Surrogate-model predictions

[surrogate DFT-HSE06] wurtzite AlN, complex formed by N-site Te and N-site As (remark: shallow levels aren't counted): (0/-) defect level above the top of the valence band = 5.45 eV
[ML-estimated DFT-HSE06] cubic BAs [F-43m], complex formed by B-site W and B-site Li (remark: shallow levels aren't counted): (+/0) defect level above the top of the valence band = 1.06 eV
[estimated DFT-HSE06] rhombohedral LaAlO3 [R-3c], complex formed by La-site Na and Al-site Li (remark: shallow levels aren't counted): (0/-) defect level above the top of the valence band = 0.62 eV
[ML-predicted DFT-HSE06] c-Si, complex formed by substitutional Cd and substitutional B (remark: shallow levels aren't counted): (0/-) defect level above the top of the valence band = 0.36 eV